Surrogate-model predictions

The Ru_Si-F_i pair in 4H-SiC (P63mc) was studied in surrogate HSE06 (remark: shallow levels aren't counted), where its thermodynamic charge transition level (-1/-2) from the valence band equals 2.76 eV.
A complex of the Mo-on-Ga substitution and the Li_Ga substitutional defect at nearest-neighbour separation in wurtzite GaN was studied in ML-predicted HSE06 (remark: shallow levels aren't counted), where its location of ε(0/-1) above the valence band edge equals 2.44 eV.
F on O's site next to Mg on Zr's site in ZrSiO4 (I41/amd) was studied in estimated HSE06 (remark: shallow levels aren't counted), where its transition level for +2/+1 relative to the VBM equals 0.05 eV.
Within ML-HSE06, an extra Cu atom between lattice sites and a single O vacancy side by side in polar orthorhombic HfO2 (remark: shallow levels aren't counted) is found to have a ε(+1/-1) above the valence band maximum of 4.97 eV.
Within ML-predicted HSE06, the Ta_Si substitutional defect paired with Si occupying one N site at nearest-neighbour distance in β-Si3N4 (remark: shallow levels aren't counted) is found to have a -2/-4 level, VBM-referenced of 5.58 eV.
Within estimated HSE06, Zn at a site normally held by Al as a nearest neighbour of the Fe-on-Al substitution in wurtzite AlN (remark: shallow levels aren't counted) is found to have a thermodynamic charge transition level (0/-1) from the valence band of 1.15 eV.
The Sn_Ga-N_i complex in β-Ga2O3 was studied in surrogate HSE06 (remark: shallow levels aren't counted), where its (+1/0) level measured from the valence band maximum equals 2.21 eV.
Within estimated HSE06, a single F interstitial with a single Li interstitial as its nearest neighbour in silicon (remark: shallow levels aren't counted) is found to have a transition level above valence band (+2/0) of 0.29 eV.
Within surrogate HSE06, a complex of N replacing a P atom and a Sb_In substitution in zinc-blende InP (F-43m) (remark: shallow levels aren't counted) is found to have a ε(+1/0) − E_V of 1.1 eV.
Within ML-HSE06, chlorine on the sulfur site next to fluorine at a sulfur site in molybdenite (MoS2) (P63/mmc) (remark: shallow levels aren't counted) is found to have a transition level above valence band (+1/0) of 0.62 eV.
A Li interstitial beside a Fe atom occupying a Si site in α-quartz SiO2 was studied in ML-estimated HSE06 (remark: shallow levels aren't counted), where its +1/0 thermodynamic level (from VBM) equals 1.05 eV.
Within ML-predicted HSE06, a W atom occupying a Zr site next to interstitial Li in monoclinic ZrO2 (P21/c) (remark: shallow levels aren't counted) is found to have a +3/+2 ionization level above the VBM of 2.82 eV.